Surrogate-model predictions

## NiSi2(111) [Fm-3m]/TeO2(110) [P41212]
ML-estimated r2SCAN+rVV10 results
remark: this method failed a lab check: work of separation
work of separation: 1.56 J/m²

## Sc3InN(100) [Pm-3m]/Ag(100) [Fm-3m]
ML-estimated r2SCAN+rVV10 results
work of separation: 2.14 J/m²

## TiAl(001) [P4/mmm]/Cu2CdSiTe4(001) [I-42m]
ML-estimated r2SCAN+rVV10 results
remark: this method failed a lab check: work of separation
work of separation: 2.64 J/m²

## Zr5Te4(110) [I4/m]/Hf(10-11) [P63/mmc]
ML-estimated r2SCAN+rVV10 results
work of separation: 2.01 J/m²